Output of a DFT surrogate for materials that may not exist

At the ML-DFT (r2SCAN) level, CuHf₃Si₃ [C2/m] shows a plasma frequency of 2.9 eV.
At the ML-r2SCAN+rVV10 with HSE06 band edges level, ML ZrS₃ supported on Cu₃Au(111) (remark: this method failed a lab check) shows an electron injection barrier of 0.1 eV.
At the ML-DFT (r2SCAN) level, a FeHC₅O₄(101) slab [C2/m] shows a γ_surf of 0.2 J m-2.
According to ML-r2SCAN+rVV10 with HSE06 band edges, the point defect Va(Co) in Cd₂CoSeS₂ [Cmc2₁] (in the growth that favours it most) (remark: further charges may be stable) has a defect formation enthalpy with the Fermi energy at midgap of 1.4 eV.
According to an ML model of a dielectric-dependent hybrid with spin–orbit coupling, the AgNbO₃–LaScO₃ heterointerface, (001) orientation, at the in-plane lattice constant of Ca₀.₅Pb₀.₅HfO₃ (remark: this method failed a lab check) has a conduction-band offset (second layer minus the first layer) of 3.1 eV.
At the ML-r2SCAN+rVV10 level, a BiAu₂Ba₂(041) slab [Cmmm] shows a work function φ of 2.8 eV.
At the ML-hybrid DFT (HSE06) level, TmMoO4 [C2/c] (remark: 4f levels left out) shows a predicted band-gap energy of 1.5 eV.
According to ML-DFT (r2SCAN), Hg3CrO6 [P-1] has a Tr(κL)/3 of the isotopically pure material at 300 K (BTE, r2SCAN functional) of 1.1 W/m-K.
According to ML-r2SCAN and r2SCAN+rVV10, La₄N₂Te₃ [Pnma] has a total (electronic + ionic) dielectric constant of 20.
At the ML-RPBE level, a CdSe(110) slab [F4̄3m] shows an E_ads(O) from RPBE of 2.5 eV.
According to ML-DFT (r2SCAN), an Ir₃Fe(110) slab [I4̄3m] has a γ_surf of 2.7 J m-2.
According to ML-HSE06 with spin–orbit coupling, the HgₓMg₁₋ₓS (x = 0.4375)–AlAs₁₋ₓSbₓ (x = 0.8125) heterointerface, (001) orientation, at the in-plane lattice constant of InP (remark: this method failed a lab check) has a valence-band offset (first layer minus the second layer) of -1.7 eV.
According to an ML model of the study of adsorption in HSE06 (starting from r2SCAN's structures), a C₄H₆O₃S₂(100) slab [P2₁/c] has an Ead of F using HSE06 of 1.0 eV.
At the ML-r2SCAN+rVV10 level, HgCuTeI [Pna2₁] shows a predicted band-gap energy of 0.9 eV.
According to ML-hybrid DFT (HSE06), non-crystalline Ge₄₄Sb₁₀Se₄₆ (remark: a learned potential made the glass) has a predicted Eg excluding tail states of 1.6 eV.
At the ML-r2SCAN+rVV10 level, a Sn₂LiTe₃(010) slab [Immm] shows a work function φ of 4.8 eV.